Surrogate-model predictions

WSi2 (001) covered by Ta3B2 (100)
functional: ML-r2SCAN+rVV10
ideal work of separation: 4.84 J/m2

Os (0001)/spinel-structured ZnAl2O4 (001)
functional: ML-r2SCAN+rVV10
remark: this method failed a lab check: a work of adhesion's change between two substrates
ideal work of separation: 1.08 J/m2

V (100) covered by Hf2S (10-10)
functional: ML-r2SCAN+rVV10
ideal work of separation: 3.2 J/m2

ZrSiO4 (110) covered by MgH2 (100)
functional: ML-r2SCAN+rVV10
ideal work of separation: 2 J/m2

rhombohedral BaTiO3 (11-20) covered by Na (110)
functional: ML-r2SCAN+rVV10
remark: this method failed a lab check: work of separation
ideal work of separation: 0.99 J/m2

Pd (001)/rock salt-structured HfN (001)
functional: ML-r2SCAN+rVV10
remark: this method has passed no lab check, and failed one on pairs that react
ideal work of separation: 4.04 J/m2

AcH2 (111) covered by CoPt (101)
functional: ML-r2SCAN+rVV10
ideal work of separation: 2.6 J/m2

Cmcm CaSO4(001) on R-3m RbHoO2(0001)
functional: ML-r2SCAN+rVV10
ideal work of separation: 0.24 J/m2

NiSi (111) covered by Mo (110)
functional: ML-r2SCAN+rVV10
ideal work of separation: 4.47 J/m2

WSi2 (001) covered by MoP (10-11)
functional: ML-r2SCAN+rVV10
ideal work of separation: 3.43 J/m2

HgIn (01-12) covered by ZrSi2 (001)
functional: ML-r2SCAN+rVV10
ideal work of separation: 1.41 J/m2

BaTe2 (100) covered by HoHg (100)
functional: ML-r2SCAN+rVV10
remark: this method failed a lab check: work of separation
ideal work of separation: 2.2 J/m2

bcc W (111) covered by PtTe (0001)
functional: ML-r2SCAN+rVV10
ideal work of separation: 2.18 J/m2

Pnma CaTiO3(010) on I41/a BaMoO4(112)
functional: ML-r2SCAN+rVV10
ideal work of separation: 0.93 J/m2

CuZn(110) on YB6(111) (calcium hexaboride structure)
functional: ML-r2SCAN+rVV10
remark: this method has passed no lab check, and failed one on pairs that react
ideal work of separation: 1.76 J/m2

SrF2 (110) covered by MoSi2 (001)
functional: ML-r2SCAN+rVV10
remark: this method failed a lab check: work of separation
ideal work of separation: 0.56 J/m2

PrScO3 (001) covered by SnO2 (100)
functional: ML-r2SCAN+rVV10
ideal work of separation: 2.42 J/m2

NiGe (001) covered by HfMo2 (100)
functional: ML-r2SCAN+rVV10
ideal work of separation: 4.58 J/m2

Fd-3m TiW(100) [bcc (100)] on P42/mnm MgSb2O6(100)
functional: ML-r2SCAN+rVV10
remark: this method failed a lab check: work of separation
ideal work of separation: 4.15 J/m2

ThSiO4 (110) covered by FeNi (101)
functional: ML-r2SCAN+rVV10
remark: this method failed a lab check: work of separation
ideal work of separation: 1.23 J/m2

P-6m2 LiPd(0001) on I-42d AgInSe2(110)
functional: ML-r2SCAN+rVV10
remark: this method failed a lab check: work of separation
ideal work of separation: 1.62 J/m2

ZnGeAs2 (110) covered by TaGe2 (10-10)
functional: ML-r2SCAN+rVV10
remark: this method failed a lab check: work of separation
ideal work of separation: 1.59 J/m2

P63/mmc Ti2GaN(0001) on Pnma HfSi(210)
functional: ML-r2SCAN+rVV10
ideal work of separation: 3.9 J/m2

Pbam Ru5Si3(100) on I4/mmm Gd2BiO2(001)
functional: ML-r2SCAN+rVV10
ideal work of separation: 3.24 J/m2